- Ir5CuPd4 in P4/mmm: ML-r²SCAN K/G 2.48